These calculated values have been blurred a little, so none is exact

formula	system	method	thermodynamic +2/0 level above the valence band [eV]
monoclinic HfO2	S substituting for O next to the Ca_Hf substitutional defect	approximate HSE06	1.57